Task: estimate the ML-HSE06 + spin-orbit coupling result for the CdTe₀.₆₈₇₅Se₀.₃₁₂₅/Cd₀.₃₁₂₅Hg₀.₆₈₇₅Te interface, coherently strained to (001)-oriented CdTe (remark: this method failed a lab check).
Answer: conduction-band edge of Hg₀.₆₈₇₅Cd₀.₃₁₂₅Te above that of CdSe₀.₃₁₂₅Te₀.₆₈₇₅ -0.6 eV

Task: estimate the ML-HSE06 + spin-orbit coupling result for the Ga₀.₈₁₂₅Al₀.₁₈₇₅N/In₀.₀₆₂₅Al₀.₈₁₂₅Ga₀.₁₂₅N interface, coherently strained to (10−10)-oriented GaN (remark: this method failed a lab check).
Answer: conduction-band edge of In₀.₀₆₂₅Al₀.₈₁₂₅Ga₀.₁₂₅N above that of Al₀.₁₈₇₅Ga₀.₈₁₂₅N 0.5 eV